Approximate values from a learned model (not calculations)

[ML-DFT-r2SCAN] K3Nb2TcO8F (No. 123): bulk modulus B0 = 177 GPa
[ML-DFT-r2SCAN] IrTc/ZrO2 interface (remark: a learned potential made the glass): work of separation W_sep without relaxation = 2.5 J m⁻²
[ML-DFT-r2SCAN] amorphous SiO2/HfO2 with a dipole layer of Al oxide (3.6×10¹⁴ cations/cm²) (remark: a learned potential made the glass; this method failed a lab check; the HfO2 is largely crystalline): gate threshold voltage shift = 0.20 V
[ML-r²SCAN+rVV10] a-(SiO2)0.655(In2O3)0.19(HfO2)0.155 (remark: a learned potential made the glass): energy of formation from the elements = -2.7 eV atom⁻¹
[ML-DFT-r2SCAN] Ba2SiNiSn2Se3 (No. 166): room-temperature resistivity = 70 μΩ-cm
[ML-r²SCAN+U and HSE06] NiZr2O5 (No. 14): high-frequency dielectric constant = 4.6
[ML-DFT-r2SCAN] amorphous Sc56Y44 oxynitride with 42% N (remark: a learned potential made the glass): DC dielectric constant = 22
[ML-r²SCAN+U+rVV10] SrFe2O3(OH)2·7H2O (No. 2): estimated bandgap = 3.3 eV
[ML-r²SCAN+rVV10 with HSE06 band edges] Re(0001) on top of zinc blende-type SiC(110): n-type barrier height = 0.6 eV
[ML-DFT-r2SCAN] CaRh2GaGe (I4mm), (102) surface: E_vac − EF = 3.9 eV
[ML-DFT-r2SCAN] SnRuTe(100) surface (No. 14), from the bulk band edges: ionization potential (IP) = 4.8 eV
[ML-r²SCAN with HSE06 band edges] Ca3Ge2P4 (No. 14), Si replacing P, under the most favorable growth conditions for the defect (remark: further charges may be stable): defect formation energy at mid-gap = 1.5 eV
[ML-r²SCAN+rVV10] Cs2HfBr6 (cesium hafnium bromide) (No. 225), (111) slab, from the bulk band edges: ionization potential (IP) = 6.5 eV
[ML-DFT-r2SCAN] a-W70H30 (at.%, density 2.196 g/cm³) (remark: a learned potential made the glass): DC dielectric constant = 17
[ML-r²SCAN+rVV10] a-(TeO2)0.56(ZrO2)0.39(GeO2)0.05 (remark: a learned potential made the glass): energy of formation from the elements = -2.1 eV atom⁻¹
[ML-r²SCAN+rVV10 with HSE06 band edges] SiSe2 (Ibam), Br on Se's site (remark: further charges may be stable): (−1/0) acceptor level above the valence band = 2.0 eV
[ML-DFT-r2SCAN] crystalline AgZr/ZrO2 interface (remark: a learned potential made the glass; this method failed a lab check): EWF = 3.6 eV
[ML-HSE06 + spin-orbit coupling] In0.0625Al0.9375N/In0.125Al0.25Ga0.625N heterojunction, strained to In0.25Ga0.75N (0001) (remark: this method failed a lab check): valence-band edge of In0.0625Al0.9375N above that of In0.125Al0.25Ga0.625N = -0.3 eV
[ML-DFT-r2SCAN] DyGeSb (No. 186), Ge/Sb site exchange, charge: 0: formation energy of a pair of neighbouring anti-site defects = 0.6 eV
[ML-r²SCAN+rVV10] amorphous Ta66Zn20Si14 oxide (remark: a learned potential made the glass): energy of formation from the elements = -2.8 eV atom⁻¹
[ML-DFT-r2SCAN] CaC6(0001) surface (No. 191): E_vac − EF = 3.1 eV
[ML-r²SCAN+rVV10] bilayer NbOBr2 (remark: this method failed a lab check): energy per unit area required to separate the layers = 0.23 J m⁻²
[ML-r²SCAN+rVV10 with HSE06 band edges] 1L-SnSe2 on a HfTe2 electrode (remark: this method failed a lab check): n-type barrier height = 0.2 eV
[ML-DFT-r2SCAN] stack with a mixed oxide of terbium (75%) and vanadium (25%) between amorphous SiO2 and amorphous HfO2 (remark: a learned potential made the glass; this method failed a lab check; the HfO2 is largely crystalline): gate threshold voltage shift = -0.31 V